Estimates, from a fitted model

Columns: ML-estimated room-temperature thermal conductivity [W/(cm K)]; ML-estimated volume per atom V₀ [Å³]
SrMgSiS4 = 0.015 22.9
chromium telluride (Cr2Te) (Pnma, No. 62) = 0.035 17.54
potassium vanadium selenide (K3VSe4) = 0.009 31.2
CeCoGe2.2Al0.8 = 0.070 17.98
Tl(SbS2)2 = 0.009 25.8
Bi0.3Al1.7Si2O7 = 0.042 12.73
Cu3NbS3.56Se0.44 (P-43m, No. 215) = 0.030 20.3
La-Hf-Zn compound La3HfZn5 = 0.09 23.3
Fe1.9Mg0.1SiO4 = 0.030 10.82
Cu0.88Ag0.1In0.4Al0.6Te2 = 0.020 28.3
Cu4Ge5AuS13 = 0.013 20.9
copper chromium titanium selenide (CuCr1.81Ti0.19Se4) = 0.016 19.83
strontium gallium antimonide (Sr7Ga4Sb9) (Pmmn, No. 59) = 0.013 31.5
NaEuO2 = 0.049 14.39
Mg0.04Pb0.96S = 0.017 26.0
C7H5BrO4 = 0.024 11.42
Ba2ErVO6 = 0.026 15.02
LiNdTi2O6 = 0.021 11.31
Zn0.02TeCd0.98 = 0.037 33.1
Zr3P4 = 0.054 17.48
Ge0.03Si2.97N3.71O0.22 = 0.31 11.10
dysprosium chromium sulfide (Dy2Cr5S18) = 0.018 19.46
KEuAsO4 = 0.033 15.53
Ca2.93Al2Fe0.07Si3H0.28O12 = 0.059 10.36
AgBiSPd2 = 0.031 18.90
Yb1.72Sc0.28Ge2O7 (C2/m) = 0.038 12.65
ordered Sn0.5Ge0.5O2 = 0.37 10.64
NiGeAs2 = 0.16 17.71
zinc beryllium oxide (Zn0.41Be0.59O) = 0.18 8.72
ordered GaSb0.25P0.75 = 0.15 22.1
Gd4Fe2O9 (Pbcn) = 0.037 13.58
indium bismuth sulfide (In8Bi10S27) = 0.008 23.8